Sc3MnZnF8 in R3c by ML-r2SCAN → separation of the two highest valence bands in the VBM spin channel 0.063 eV
CeMo₂SbO₉ in C2/c by ML-r2SCAN+U → separation of the two highest valence bands in the VBM spin channel 0.000 eV
MnCrTeO₆ in Pnma by ML-r2SCAN+U → separation of the two highest valence bands in the VBM spin channel 0.006 eV
Bi₂CoGaO₆ in P-6m2 by ML-r2SCAN+U → separation of the two highest valence bands in the VBM spin channel 0.009 eV